K3LaF18 (space group C2/c, #15)
functional: ML-DFT-r2SCAN
strongest infrared line's intensity: 814 km/mol